Machine-learning estimates, not calculations

estimated DFT-HSE06 predicts that a Si–Be defect pair (Si<sub>i</sub>–Be<sub>Si</sub>) in Si has a binding energy of the complex for neutral defects (positive = bound) of 4.19 eV.
ML-DFT-HSE06 gives a Se–Hf defect pair (Se<sub>O</sub>–Hf<sub>Si</sub>) in low quartz (SiO<sub>2</sub>) (remark: shallow levels aren't counted) a transition level ε(+1/0) measured from the VBM of 2.19 eV.